Estimates only: a machine-learned model predicted what each named method would give, and no value below is a calculation or measurement. Some random noise has been added.

Applied to the interface between Pd (111) and HfO2 (210) (polar orthorhombic hafnia type) containing boron at 3/4 monolayer coverage (remark: this method failed a lab check: a work of adhesion's change between two substrates), estimated r2SCAN+rVV10 gives the film-substrate work of separation (including relaxation, with the impurity remaining on the surface where it is more stable) as 1.74 J/m².
For the Mn_i–W_Si complex in Si (silicon), we find the estimated HSE06 E_bind for neutral pair from neutral constituents (energy cost of separating the pair) to be 2.0 eV.
System: a defect pair of the vanadium interstitial and a Sn dopant on an Al site in alpha-aluminum(III) oxide (R3̄c, No. 167); functional: estimated HSE06; E_bind for neutral defects (> 0 is attractive): about 0.72 eV.
Our estimated r2SCAN estimate of the segregation energy (negative when the best interface site is more stable than a site inside the semiconductor) for an interstitial manganese atom in the interfacial region of amorphous ZrO1.71N0.19/SiGe3 (001) (remark: an idealized interface; a learned potential made the glass) is about -1.21 eV.
Within estimated r2SCAN, the best-site segregation energy (interface minus semiconductor interior) for the Mg/Ge (100) interface with the manganese interstitial (remark: an idealized interface) comes to -2.0 eV.
If estimated r2SCAN+rVV10 is used for Pt (001) bonded to scheelite-type SrMoO4 (112) with oxygen at 11.2 atoms per nm² in between (remark: this method failed a lab check: a work of adhesion's change between two substrates), the resulting relaxed adhesion energy (work per area to split the interface, minimized over which surface keeps the impurity) is 0.6 J/m².
Based on estimated r2SCAN, the relaxed film-substrate work of separation for W (110)/orthorhombic perovskite-type LaScO3 (100) with 6.6 carbon atoms per square nanometre between film and substrate (remark: not checked against measurements) is estimated at about 1.6 J/m².
Evaluating the dopant segregation energy (positive if the dopant prefers the semiconductor interior to every interface site) for an extra hydrogen atom between lattice sites at the plane of contact between Mo3Ge and Si (111) (remark: an idealized interface) with estimated r2SCAN gives -0.99 eV.
As for the C3GeV complex in silicon, the total association energy (energy released when the vacancy and all dopants come together, all species neutral) with estimated HSE06 comes out at 1.9 eV.
In estimated HSE06, the E_bind for neutral defects (> 0 is attractive) associated with the Ni_i–Cr_i pair in zinc-blende gallium(III) antimonide is 1.2 eV.
If you need the binding energy (positive if they attract) (between neutral defects) for C on Si's site next to Ca on N's site in Si2N2O (Cmc21), estimated HSE06 gives about 2.41 eV.
For Rh (111) on rock salt-type LiF (001) with an amount of titanium equivalent to 3/4 ML where the two meet (remark: this method failed a lab check: a work of adhesion's change between two substrates), the work of adhesion (energy per area to part the interface into relaxed surfaces, leaving the impurity where the energy is lower) expected from estimated r2SCAN+rVV10 is about 1.06 J/m².
Applied to Pd on Sn's site next to Ta on Sn's site in rutile SnO2 (P42/mnm), estimated HSE06 gives the binding energy (positive if they attract) (between neutral defects) as 1.91 eV.
Evaluating the interfacial work of separation (both surfaces relaxed, impurity retained by the one that binds it more strongly) for Ir (001) on rock salt-type NaF (001) with 0.69 ML of fluorine where the two meet (remark: this method failed a lab check: a work of adhesion's change between two substrates) with estimated r2SCAN+rVV10 gives about 0.41 J/m².
Estimated r2SCAN predicts the segregation energy (dopant energy at the best interface site minus that inside the semiconductor) for a substitutional phosphorus atom at the boundary between Ge (100) and a film of GdSi (remark: an idealized interface) to be -2.9 eV.
Going by estimated HSE06, the pair binding energy (neutral defects, isolated defects minus complex) for interstitial Ag next to interstitial Au in zinc-blende SiGe (F-43m, an ordered alloy) should be about 1.50 eV.
The estimated HSE06 binding energy (positive if they attract) (between neutral defects) for a fluorine–indium defect pair (F_Ge–In_Ge) in zinc-blende Si0.5Ge0.5 (chemically ordered alloy) is 1.69 eV.
